# Estimates from a network trained on simulations for real and hypothetical materials (not calculations)

Within ML-HSE06 hybrid DFT, Pd2IrCo3Li3O12 [Imma] is found to have an electronic permittivity of 6.04. a film of RuSb on GaAs(110) was studied in ML-r2SCAN with HSE06 band edges (remark: this method failed a lab check), where its electron barrier equals 0.73 eV. Within ML-r2SCAN+rVV10, Si7H7LiO4 [P21/c] is found to have a mean electron effective mass of 1.90 electron masses. a crystalline MoLaN2 gate on a-HfO2 was studied in ML-r2SCAN meta-GGA (remark: a learned potential made the glass; this method failed a lab check), where its effective work function equals 3.50 eV. Si25.1Y5.8Al4.3Ti3.5O39.2N22.1 glass was studied in ML-r2SCAN meta-GGA (remark: a learned potential made the glass), where its formation energy equals -2.36 eV/atom. Within ML-HSE06 hybrid DFT, a (023)-oriented surface of Ca2Sr7O9 [P2/m] (from the bulk band edges) is found to have an ionization potential of 4.57 eV. Within ML-r2SCAN meta-GGA, amorphous SiO2/HfO2 with an oxide layer of 75% Mg and 25% C (remark: a learned potential made the glass; this method failed a lab check; the HfO2 is largely crystalline) is found to have a threshold shift of -0.355 V. Within ML-r2SCAN meta-GGA, a (001)-oriented surface of InZnSc6 [P4/mmm] is found to have a surface energy of 1.23 J/m². CsPH4 [Cmcm] was studied in ML-r2SCAN meta-GGA, where its estimated band gap equals 2.67 eV. monolayer MoSSe (Se side down) on TiTe2 was studied in ML-r2SCAN+rVV10 with HSE06 band edges (remark: this method failed a lab check), where its electron barrier equals 1.32 eV. Within ML-r2SCAN meta-GGA, ZrAs3Ni2 [Fmm2] is found to have an estimated band gap of 0.00 eV. A (20-21)-oriented surface of NiCa4Ge3 [P63/mmc] was studied in ML-r2SCAN meta-GGA, where its surface energy equals 0.82 J/m². Within ML-r2SCAN+rVV10, titanium-selenium glass (4 at.% Ti and 96 at.% Se) (remark: a learned potential made the glass) is found to have a Young's modulus of 12.2 GPa. Within ML-HSE06 hybrid DFT, Ga6Th10Si6Ge3 [Pmmn] is found to have an estimated band gap of 0.00 eV. amorphous Si79Hf21 oxide was studied in ML-r2SCAN+rVV10 (remark: a learned potential made the glass), where its density equals 3.44 g/cm³. Within ML-r2SCAN with HSE06 band edges, a film of ZrRh3 on Si(001), with B segregated at the interface (remark: this method failed a lab check) is found to have an electron barrier of 0.58 eV. A (101)-oriented surface of CoCuSr2N2 [P42/mnm] was studied in ML-r2SCAN meta-GGA, where its surface energy equals 1.15 J/m². Within ML-r2SCAN with HSE06's shift, Zn25.2Si11.9La5.5O57.4 glass (remark: a learned potential made the glass; this method failed a lab check) is found to have an estimated Tauc gap of 4.04 eV. The (10-3) surface of LiAs5O12 [Pm] was studied in ML-r2SCAN meta-GGA, where its surface energy equals 0.66 J/m². Within ML-HSE06 + spin-orbit coupling, the CdMgS (Cd fraction 0.125)/SiGe (Ge fraction 0.75) heterojunction (substrate: GaAs(001)) (remark: this method failed a lab check) is found to have a hole barrier from the first layer into the second of -2.38 eV. Fe4MnCdO8 [F-43m] was studied in ML-r2SCAN+U, where its shear modulus equals 59 GPa. Al0.5Ga0.5P/Zn0.5625Mg0.4375S0.75Te0.25 on GaAs(001) was studied in ML-HSE06 + spin-orbit coupling (remark: this method failed a lab check), where its hole barrier from the first layer into the second equals 0.38 eV. Ba3IrO5 [P213] was studied in ML-r2SCAN meta-GGA, where its electronic permittivity by r2SCAN equals 5.55. A (101)-oriented surface of Cu3Ta2SbGaSi [P21/m] was studied in ML-r2SCAN meta-GGA, where its surface energy equals 1.51 J/m².